Machine-learning estimates for materials that may not exist

Nb₃SiSe₆ (2L) by ML-r2SCAN+rVV10 (remark: this method failed a lab check) -> work of separation 0.360 J m-2
cubic Ca₃N₂, migration of the Ca interstitial, ion charge: 2, path: the easiest by ML-r2SCAN on a learned potential's paths -> migration energy 0.81 eV
InGaAlSb₃ [Imm2], substitutional Co impurity at the Ga site, in the growth that favours it most by ML-r2SCAN+rVV10 with HSE06 band edges (remark: further charges may be stable) -> formation energy with the Fermi level at midgap 1.56 eV
amorphous Te-S-Ga (46 at.% S and 3 at.% Ga, balance Te) by ML-r2SCAN+D3 (remark: a learned potential made the glass) -> predicted electronic gap not counting tail states 0.99 eV
Hf₂MoAl₃ [Pmn2₁] by ML-DFT (r2SCAN) -> predicted energy gap 0.00 eV
Mg2CaUS6 [P21/c] by ML-DFT (r2SCAN) -> high-frequency dielectric constant 6.50
amorphous Hf₂₅.₈P₁₂.₁O₂₂.₃N₃₉.₇ by ML-r2SCAN+rVV10 (remark: a learned potential made the glass) -> mass density 7.99 g/cm3
amorphous potassium hafnium oxide (K₀.₆₁Hf₀.₃₉O₁.₀₈₅) by ML-r2SCAN+rVV10 (remark: a learned potential made the glass) -> modulus of elasticity in tension 46.1 GPa